1. TiO2(110) [P42/mnm]/LaYO3(110): ML-r²SCAN+rVV10 minimum interfacial distance 1.8 Å
2. SnTe(111)/Lu(0001): ML-r²SCAN+rVV10 minimum interfacial distance 3.0 Å
3. TaO2(100)/K3AuO(110): ML-r²SCAN+rVV10 minimum interfacial distance 2.8 Å
4. BaO(100)/NaHoS2(10-14): ML-r²SCAN+rVV10 minimum interfacial distance 2.2 Å
5. CuAlS2(101)/hexagonal CdS(11-20): ML-r²SCAN+rVV10 minimum interfacial distance 2.2 Å
6. W2B(211)/RuO2(110): ML-r²SCAN+rVV10 minimum interfacial distance 1.8 Å
7. δ-NbN(100)/CsH(110): ML-r²SCAN+rVV10 minimum interfacial distance 2.0 Å
8. NbPd3(001)/MoSi2(101): ML-r²SCAN+rVV10 minimum interfacial distance 2.3 Å